# ML estimates (not first-principles results)

Cs3C14(3-1-21) slab (R-3) / ML-DFT-r2SCAN / ΔE_ads(CO) at the r²SCAN level: -0.79 eV
Y2O3 (P-3m1), Al(Y) center / ML-DFT-HSE06 (remark: further charges may be stable) / ε(-1/0) − Ev: 5.32 eV
CuAu(101) on SiO2(110) (rutile structure) / ML-r2SCAN+rVV10 with HSE06 band edges / electron Schottky barrier: 3.51 eV
Mg2GeS3 (Immm) / ML-DFT-HSE06 / optical permittivity ε_opt: 8.6
Pt(111)/BeAl2O4(100) interface / ML-r2SCAN+rVV10 with HSE06 band edges / electron Schottky barrier: 5.93 eV
Zn3O(SO4)2 (P21/m), Mn(Zn) center, in the growth that favours it most / ML-r2SCAN with HSE06 band edges (remark: further charges may be stable) / defect formation energy at mid-gap: 0.17 eV
NbGe2 on Ga2AsSb(110) / ML-r2SCAN with HSE06 band edges (remark: this method failed a lab check) / electron Schottky barrier: 0.11 eV
Ca2Pd3SnSb4 (R3m) / ML-r2SCAN+rVV10 / formation enthalpy: -0.65 eV per atom